These calculated values have been blurred a little, so none is exact

approximate DFT-r2SCAN predicts that F migration by the vacancy mechanism in LiTaO3 (space group R3c) (rhombohedral, on O's site, paired with a vacancy of O, charge +1) has a migration barrier (at least along [1 2 -1]) of 1.98 eV.
approximate DFT-r2SCAN gives interstitial H (H(i)) diffusion in carbon (space group No. 227) (diamond-cubic, +1 charge state) a migration barrier (in all three dimensions) of 0.01 eV.
approximate DFT-HSE06 predicts that a Li dopant on a Zn site complexed with a Zn antisite on the Ga site in IGZO (space group No. 10) (compositionally ordered alloy) has a transition level above valence band (+1/0) of 0.44 eV.
approximate DFT-HSE06 predicts that a C dopant on a Si site complexed with a Hf dopant on a Si site in beta-silicon nitride (space group No. 176) has a transition level above valence band (-2/-3) of 4.49 eV.
approximate DFT-HSE06 predicts that a vacancy on the Te sublattice complexed with the H interstitial in zinc telluride (remark: the host may rearrange around v_Te–H_i(-1); v_Te–H_i can rearrange into a lower defect) has a transition level above valence band (+1/-1) of 1.45 eV.
approximate DFT-HSE06 predicts that Ga on In's site next to Zr on In's site in bixbyite In2O3 (space group Ia-3) has a binding energy (positive if they attract) (between neutral defects) of -0.01 eV.
approximate DFT-HSE06 gives a Ge dopant on a Si site complexed with a vacancy on the Si sublattice in 4H-silicon carbide (space group No. 186) (remark: Ge_Si–v_Si can rearrange into a lower defect) a transition level above valence band (-1/-2) of 2.51 eV.
approximate DFT-HSE06 predicts that a Si dopant on a Hf site complexed with a vacancy on the O sublattice in ferroelectric orthorhombic hafnium oxide has a transition level above valence band (-1/-2) of 4.59 eV.